Ta2Ni on ZnS(110) | ML-DFT (r2SCAN) | interfacial energy 0.81 J/m²
Tb20O19 (space group I4/m), (210) surface | ML-DFT (r2SCAN) | surface energy 1.12 J/m²
K$_3$Cu$_3$Th$_2$S$_7$ (space group Cmcm), neutral vacant Cu site (Vac$_\text{Cu}$), under copper-rich conditions | ML-r²SCAN+rVV10 | ΔE$_f$ 0.69 eV
CaPb3 on Si(111) | ML-DFT (r2SCAN) | interfacial energy 0.44 J/m²
Fr$_6$Pu$_3$Cd$_2$Ag$_4$Br$_{26}$ (space group R3) | ML-r²SCAN+rVV10 | heat of formation -1.45 eV per atom
Mn2TcO6 (space group P-31m), O migration by the vacancy mechanism, charge: -2, path: the easiest | ML-r²SCAN on a learned potential's paths | migration barrier 1.32 eV
monolayer ZrS$_3$ supported on Cu(110) | ML-r²SCAN+rVV10 | energy per unit area to separate the interface into unrelaxed slabs 1.98 J/m²
InN0.75P0.25/In0.75Al0.25As on In0.75Al0.25As(001) | ML-HSE06 with spin–orbit coupling (remark: this method failed a lab check) | CBO (second layer − the first layer) 0.32 eV
Sr$_8$NbHg$_3$Ge$_4$S$_2$O$_{14}$ (space group Pmc2$_1$) | ML-DFT (r2SCAN) | heat of formation -2.31 eV per atom
Li10ThAl14Ir7Pd2 (space group Cmcm) | ML-r²SCAN, quasi-harmonic to first order | average linear CTE at 300 K (r2SCAN) 12.0 ppm/K
Y$_{11}$MnGa$_{20}$O$_{48}$ (space group C2) | ML-DFT (r2SCAN) | bulk modulus B 164 GPa
Tl$_{12}$SiO$_4$(TeO$_3$)$_4$ (space group I$\bar{4}$3m), neutral vacant Te site (Vac$_\text{Te}$), under tellurium-rich conditions | ML-DFT (r2SCAN) | ΔE$_f$ 3.00 eV